Output of a DFT surrogate for real and hypothetical materials:

ML-r²SCAN with HSE06 band edges predicts that S on F's site in CaF2 (space group Fm-3m) (in the growth that favours it most) (remark: further charges may be stable) has a midgap formation energy of 3.71 eV. ML-r²SCAN with HSE06 band edges gives interstitial H in CaAl2O4 (space group P21/c) (in the growth that favours it most) (remark: further charges may be stable) a midgap formation energy of 0.95 eV. ML-r²SCAN predicts that the (101̄1) surface of Nb₁₂SnGe₃ (space group R3̄c, rhombohedral) has a surface energy per unit area of 2.04 J/m². ML-r²SCAN gives the (101) surface of SnIr₂O₄ (space group Pnma, orthorhombic) a surface energy per unit area of 0.89 J/m². ML-r²SCAN+rVV10 with HSE06 band edges predicts that Pnma NiSi(011) on Pnma Sb2Se3(100) (remark: this method failed a lab check) has an n-type SBH of 0.39 eV. ML-r²SCAN+U gives Cr₅O₉ (space group P1, triclinic) a compression modulus of 220 GPa. ML-r²SCAN predicts that amorphous Si47Sr39Mg14 oxide (remark: a learned potential made the glass) has an estimated bandgap with tail states of 4.26 eV. ML-GGA-PBEsol gives Fe₄Ge (space group I4/m, tetragonal) an electrical resistivity at 300 K of 16.3 μΩ cm. ML-r²SCAN with HSE06 band edges predicts that a Ca dopant on a Rb site (CaRb) in Rb₂MgSe₃ (space group Cc, monoclinic) (remark: further charges may be stable) has a (+1/0) donor level above the valence band of 2.07 eV. ML-r²SCAN gives In₂SiTe (space group I4̄2d, tetragonal) (temperature: 300) a direction-averaged phonon thermal conductivity of the isotopically pure crystal at 300 K from the Boltzmann transport equation with r2SCAN of 6.5 W/m-K. ML-r²SCAN predicts that Nb₂NiZn (space group P4/mmm, tetragonal) has a formation energy per atom of -0.10 eV per atom. ML-r²SCAN with HSE06 band edges predicts that an Al-site vacancy (VAl) in NaAlTe₂ (space group C2, monoclinic) (remark: further charges may be stable) has a (0/-1) acceptor level above the valence band of 0.90 eV. ML-r²SCAN+rVV10 with HSE06 band edges gives LaB₆(111) on top of YF₃(010) (remark: this method failed a lab check) an n-type SBH of 3.21 eV. ML-r²SCAN predicts that a neutral Hg-site vacancy (VHg) in Hg₂O₅ (space group P2₁, monoclinic) (Hg-rich) has a formation enthalpy of 1.89 eV. ML-HSE gives Tl₂CaSe₂ (space group R3̄m, rhombohedral) an estimated band gap of 1.42 eV. an ML model of a dielectric-dependent hybrid + SOC gives LaGa0.5Lu0.5O3/Ba0.5Pb0.5Hf0.25Ti0.75O3 on LaYO3(001) (remark: this method failed a lab check) a conduction band offset of Ba₀.₅Pb₀.₅Hf₀.₂₅Ti₀.₇₅O₃ with respect to LaGa₀.₅Lu₀.₅O₃ of -3.23 eV. ML-r²SCAN+rVV10 predicts that I4/mmm Pa(110) on P-3m1 HfTe2(0001) (remark: this method failed a lab check) has a work of separation of 1.24 J/m². ML-r²SCAN+rVV10 predicts that Rb₂PtS₂(001) covered by AgYTe₂(001) (remark: this method failed a lab check) has a work of separation of 0.39 J/m². ML-r²SCAN predicts that the (100) surface of LiInRh₄O₈ (space group F4̄3m, cubic) has an ionization potential of 4.25 eV. ML-HSE06 + SOC gives the In₀.₇₅Ga₀.₂₅As₀.₈₁₂₅Sb₀.₁₈₇₅–AlₓGa₁₋ₓAs (x = 0.25) heterointerface grown on InP(001) (remark: this method failed a lab check) a conduction band offset of Al₀.₂₅Ga₀.₇₅As with respect to In₀.₇₅Ga₀.₂₅As₀.₈₁₂₅Sb₀.₁₈₇₅ of 0.50 eV. ML-r²SCAN+rVV10 gives BL TaS₂Br₂ (remark: this method failed a lab check) a work of separation of 0.224 J/m². ML-r²SCAN+rVV10 gives Rb₃Ag₂ScO₄ (space group P2₁/c, monoclinic) (temperature: 300) a direction-averaged phonon thermal conductivity of the isotopically pure crystal at 300 K from the Boltzmann transport equation with r2SCAN of 0.89 W/m-K. an ML model of a dielectric-dependent hybrid + SOC predicts that the Sr₀.₅Ca₀.₅Zr₀.₇₅Hf₀.₂₅O₃–AgSbO₃ heterointerface grown on CaSnO₃(001) (remark: this method failed a lab check) has a valence band offset of Sr₀.₅Ca₀.₅Zr₀.₇₅Hf₀.₂₅O₃ with respect to AgSbO₃ of -1.04 eV. ML-r²SCAN gives TiNbCrIr (space group F-43m) a formation energy per atom of -0.44 eV per atom.